# Estimates from a network trained on simulations for known or invented materials

CoGa2TiO6 in R3, no. 146, T = 300 K | ML-r²SCAN+U | median heat-carrier lifetime 9.2 ps